Compound; Symmetry; Method; Remark; Result
interface between Rh(111) and CdF2(110); -; ML-r2SCAN+rVV10 with HSE06 band edges; -; n-type Schottky barrier height 1.06 eV
tetragonal Mn5SiB2; I4/mcm, #140; ML-DFT-r2SCAN; -; predicted E_gap 0.00 eV
amorphous SiO2/HfO2 with an oxide layer of 50% Bi and 50% La; -; ML-DFT-r2SCAN; "a learned potential made the glass; this method failed a lab check; the HfO2 is largely crystalline"; ΔVth -0.713 V
orthorhombic K3TaTe2Se2; Fmm2, #42; ML-r2SCAN+rVV10; -; enthalpy of formation -1.11 eV per atom